{"compound": "Ra₂SrMoO₆", "space_group": "I4/m", "method": "ML-r2SCAN+U", "formation energy per atom [eV atom⁻¹]": -2.82}